Values estimated by a neural network.

Task: estimate the ML-DFT (r2SCAN) result for La2PSi in No. 63.
Answer: intraband plasma frequency 2.38 eV

Task: estimate the ML-DFT (r2SCAN) result for AlLaNPd in No. 148.
Answer: intraband plasma frequency 3.01 eV

Task: estimate the ML-r2SCAN+rVV10 result for Au7FeIn8Ir8 in No. 93.
Answer: intraband plasma frequency 2.99 eV

Task: estimate the ML-DFT (r2SCAN) result for Fe3Mn in No. 187.
Answer: intraband plasma frequency 4.91 eV

Task: estimate the ML-DFT (r2SCAN) result for La8Ni2Pt3 in No. 216.
Answer: intraband plasma frequency 1.48 eV

Task: estimate the ML-DFT (r2SCAN) result for AuGa2InLa in No. 44.
Answer: intraband plasma frequency 4.27 eV

Task: estimate the ML-DFT (r2SCAN) result for Ag5AuZn6 in No. 65.
Answer: intraband plasma frequency 8.55 eV

Q: What does ML-DFT (r2SCAN) give for Ga3In3Pd in No. 148?
A: The intraband plasma frequency is 5.81 eV.

Task: estimate the ML-r2SCAN, from the Fermi surface result for CaSe4Sn4Te3Ti7 in No. 166.
Answer: mean free-carrier plasma frequency ωpl 2.04 eV

Task: estimate the ML-DFT (r2SCAN) result for FeGaTi2 in No. 2.
Answer: intraband plasma frequency 2.09 eV

Q: What does ML-DFT (r2SCAN) give for Au7In4Ti in No. 212?
A: The intraband plasma frequency is 3.17 eV.

Task: estimate the ML-DFT (r2SCAN) result for Ga5Ge2 in No. 12.
Answer: intraband plasma frequency 6.76 eV

Q: What does ML-DFT (r2SCAN) give for Ca3Ti4 in No. 191?
A: The intraband plasma frequency is 2.25 eV.

Q: What does ML-r2SCAN, from the Fermi surface give for AgIn5Y6 in No. 62?
A: The mean free-carrier plasma frequency ωpl is 2.44 eV.

Q: What does ML-DFT (r2SCAN) give for Mo2N4Zr in No. 15?
A: The intraband plasma frequency is 0.92 eV.

Q: What does ML-DFT (r2SCAN) give for La2PtSi2 in No. 12?
A: The intraband plasma frequency is 2.10 eV.